Output of a DFT surrogate for real and hypothetical materials:

ML-r2SCAN meta-GGA run on AlSb gate on Al2O3 (remark: a learned potential made the glass) finished: rigid work of separation = 1.50 J/m2
ML-PBEsol with spin–orbit coupling run on La6Co2In intermetallic (space group C2/m, No. 12) finished: electron-phonon resistivity at 300 K = 149 μΩ-cm